Formula, Symmetry, Theory, Remark, Top optical phonon [cm-1]
Ac4 Bi5 Ce6 Cu5 S15 Se10, P-1, ML-r2SCAN meta-GGA, without LO-TO splitting, 301
C2 O1, Cmcm, ML-r2SCAN+U, without LO-TO splitting, 1657
Ag3 Nb3 O15 Si1 Ti2, P4mm, ML-r2SCAN meta-GGA, without LO-TO splitting, 1024
Ag3SiF7, Cm, ML-r2SCAN meta-GGA, without LO-TO splitting, 735
Cr1 O5 Si1 Y1, C2/c, ML-r2SCAN meta-GGA, without LO-TO splitting, 974
F18 In1 Ta3, P-3c1, ML-r2SCAN+rVV10, without LO-TO splitting, 762
B6 Ba2 Mg1 O12, R-3, ML-r2SCAN meta-GGA, without LO-TO splitting, 1531
BaAg2SnF8, Cmcm, ML-r2SCAN meta-GGA, without LO-TO splitting, 546
Ni1 Pt1 S4 Ti2, Cm, ML-r2SCAN meta-GGA, without LO-TO splitting, 407
NdZn3P3, P63/mmc, ML-HSE06 hybrid DFT, without LO-TO splitting, 364
Al1 B1 O3, Cc, ML-r2SCAN meta-GGA, without LO-TO splitting, 1330
O13 Pb4 Sn2 Ta2, Imm2, ML-r2SCAN meta-GGA, without LO-TO splitting, 853